# Approximate values from a learned model for real and hypothetical materials (not simulated directly)

ML-r2SCAN+U and HSE06 run on Mg3O2F4 in P42/mnm finished: static relative permittivity = 5.30
ML-PBEsol+U run on ScAgF5 in C2/c finished: static relative permittivity = 9.2